formula & symmetry & case & theory & result \\
\hline
Ba2LaTbB10O20 & R-3 & at 300 K & ML-r2SCAN & κ_lat without phonon-isotope scattering 1.9 W/(m·K) \\
NaBa2CaHf3NbO12 & P1 & temperature: 300 & ML-r2SCAN & average lattice thermal conductivity κ_L at room temperature without isotope scattering (Boltzmann transport equation, r2SCAN) 1.6 W/(m·K) \\
BaMg3Ga2Si2O10Cl2 & C2 & temperature: 300 & ML-r2SCAN & average lattice thermal conductivity κ_L at room temperature without isotope scattering (Boltzmann transport equation, r2SCAN) 2.6 W/(m·K) \\
NiVF4 & Cmmm & at 300 K & ML-r²SCAN+U & κ_lat without phonon-isotope scattering 15 W/(m·K) \\
Tl4SrTe3 & I4/mcm & at 300 K & ML-r2SCAN & κ_lat without phonon-isotope scattering 0.5 W/(m·K) \\
Sc7Zn8Ga9S32 & Cc & - & ML-r²SCAN+rVV10 & average lattice thermal conductivity κ_L at room temperature without isotope scattering (Boltzmann transport equation, r2SCAN) 2.9 W/(m·K) \\
Cd6SnO8 & Fm-3m & - & ML-r2SCAN & average lattice thermal conductivity κ_L at room temperature without isotope scattering (Boltzmann transport equation, r2SCAN) 5 W/(m·K) \\
CrNbIrO6 & P42nm & at 300 K & ML-r²SCAN+U & κ_lat without phonon-isotope scattering 12 W/(m·K) \\
FeAl2S4 (iron thioaluminate) & I-4 & - & ML-r²SCAN+rVV10 & average lattice thermal conductivity κ_L at room temperature without isotope scattering (Boltzmann transport equation, r2SCAN) 10 W/(m·K) \\
ZnTiWO6 & P312 & - & ML-r2SCAN & average lattice thermal conductivity κ_L at room temperature without isotope scattering (Boltzmann transport equation, r2SCAN) 2.9 W/(m·K) \\
YVO4 & I41/amd & at 300 K & ML-r2SCAN & κ_lat without phonon-isotope scattering 9 W/(m·K) \\
CsK3ZnSb2 & P63/mmc & at 300 K & ML-r²SCAN+rVV10 & κ_lat without phonon-isotope scattering 0.8 W/(m·K) \\